| formula | symmetry | system | functional | remark | transition level above valence band (0/-1) [eV] |
|---|---|---|---|---|---|
| orthorhombic TeSeO | Pbam | O on the Te site (O_{Te}) | ML-r²SCAN+rVV10 with HSE06 band edges | further charges may be stable | 0.78 |